Learned estimates of DFT results for possibly hypothetical materials:

Compound, Symmetry, Case, Method, Result
Ba3Y(BO3)3, R-3, (11-20) surface, ML-r²SCAN, adsorption energy of COOH by r2SCAN -0.26 eV
Hf5N4, C2/m, (010) surface, ML-RPBE, adsorption energy of CO by RPBE -2.99 eV
hexagonal Ba3Gd3Th4Te12, P63/mmc, (11-28) facet, ML-r²SCAN, adsorption energy of F by r2SCAN -2.96 eV
tetragonal Zr2NiSb3, P-4m2, (001) facet, "ML-BEEF-vdW, on RPBE's structures", adsorption energy of H by BEEF-vdW -0.08 eV
orthorhombic Ga3Se, Cmcm, (112) facet, an ML model of the study of adsorption in HSE06 (starting from r²SCAN's structures), adsorption energy of C by HSE06 3.95 eV
hexagonal W3Ru2O4, P63/mmc, (10-10) facet, ML-RPBE, adsorption energy of O by RPBE -0.65 eV
monoclinic Y6Si2AsS3, C2/m, (110) facet, ML-RPBE, adsorption energy of OH by RPBE -1.64 eV
orthorhombic TiFeGe, Pnma, (001) facet, an ML model of the study of adsorption in HSE06 (starting from r²SCAN's structures), adsorption energy of N by HSE06 -1.69 eV
tetragonal PdCuHgSnS4, I-4, (101) facet, an ML model of the study of adsorption in HSE06 (starting from r²SCAN's structures), adsorption energy of CO by HSE06 -0.74 eV
tetragonal Tm4As3S3, P4mm, (114) facet, an ML model of the study of adsorption in HSE06+D4 (starting from r²SCAN's structures), adsorption energy of OH by HSE06+D4 -1.33 eV
tetragonal Na4Cu2S3, I41/a, (310) facet, ML-RPBE, adsorption energy of N by RPBE 2.16 eV
tetragonal Zr4CoAl, P4/mcc, (111) facet, ML-RPBE, adsorption energy of H2O by RPBE -0.81 eV